Machine-learning estimates, not calculations

{"compound": "diamond-cubic Ge", "system": "nearest-neighbour pair of one Li atom in an interstitial position and interstitial H", "method": "ML-predicted HSE06", "binding energy (positive if they attract) (Fermi level at the conduction band's bottom) [eV]": 0.92}
{"compound": "TiO2", "space_group": "P42/mnm", "system": "Bi migration by the interstitial mechanism, rutile, charge +3", "method": "estimated HSE06", "hopping barrier for long-range diffusion [eV]": 1.7}